To the reader: each result here is what a machine-learned model estimates the named functional would give, not a calculation or measurement. Some random noise has been added.

The short answer is that the ML-hybrid DFT (HSE06) binding energy E_b (neutral pair from neutral constituents, energy released on pairing) for a B_{Ga}-P_{In} pair in CuAu-I ordered As₂GaIn (ordered mixed crystal) is about 0.3 eV.
Q: What is the ML-hybrid DFT (HSE06) Eb for neutral pair from neutral constituents (> 0 is attractive) for Pd on N's site next to Sb on Si's site in Si2N2O (Cmc21)? A: 5.1 eV.
The predicted segregation energy (final minus initial energy as the dopant leaves the semiconductor interior for the best interface site) for an extra tungsten atom between lattice sites in the interfacial region of Y5Ge3/Si(001) (remark: an idealized interface), using ML-DFT (r2SCAN), is about -2.2 eV.
Going by ML-hybrid DFT (HSE06), the total cluster binding energy for the Al2PV complex in Si (remark: all defects neutral) should be 4.1 eV.
The ML-hybrid DFT (HSE06) prediction for the binding energy E$_b$ (neutral defects, energy released on pairing) of interstitial C neighboring interstitial Ru in hexagonal La$_2$O$_3$ is about 3.92 eV.
What does ML-hybrid DFT (HSE06) give for the binding energy (positive if they attract) (between neutral defects) of Ta on Ge's site next to interstitial B in diamond-cubic Ge (Fd-3m)? 2.04 eV.
Method: ML-hybrid DFT (HSE06); property: association energy (positive if bound) for neutral defects; structure: the Ag-Mn pair (Ag_i–Mn_i) in tetragonal strontium titanate; value: about 0.7 eV.
The interfacial segregation energy obtained with ML-DFT (r2SCAN) for a substitutional tin atom at the interface that Si(001) forms with Hf5Ge3 (remark: an idealized interface) is -0.38 eV.
Modelling the Pt(111)-on-Nb2O5(111) interface carrying fluorine at a dose of 8.9e14 cm^-2 (remark: this method failed a lab check: a work of adhesion's change between two substrates) with ML-r²SCAN+rVV10, one finds that the work of separation is 1.0 J/m2.
We report the ML-DFT (r2SCAN) interfacial segregation energy (energy at the preferred interface site, taking the semiconductor interior as zero) for the NiAs2/Si(001) interface with aluminum on the Si sublattice (remark: an idealized interface) as -1.1 eV.
At the ML-hybrid DFT (HSE06) level, the binding energy (positive if they attract) (between neutral defects) for a S substitutional on O next to a Nb interstitial defect in wurtzite BeO is about 0.37 eV.
The work of separation (relaxed separated slabs minus the joined interface, per unit area, with the impurity on its preferred side) that ML-DFT (r2SCAN) assigns to TiN(110) covered first with hydrogen at 12.7 atoms per nm² and then with Ir(111) (remark: not checked against measurements) is 1.56 J/m2.
Next is the Nb_{i}–Va_{O} complex in rutile titanium(IV) oxide, where ML-hybrid DFT (HSE06) puts the pair binding energy (positive if bound) for neutral pair from neutral constituents at about -0.6 eV.
System: the Ta-Te pair (Ta<sub>i</sub>–Te<sub>O</sub>) in rutile GeO<sub>2</sub> (P4<sub>2</sub>/mnm, #136); functional: ML-hybrid DFT (HSE06); association energy (neutral defects, positive = bound): -0.24 eV.
For the E$_b$ (positive = bound) for neutral defects of a complex of a substitutional In dopant and a substitutional Ga dopant in Si, ML-hybrid DFT (HSE06) yields 0.3 eV.
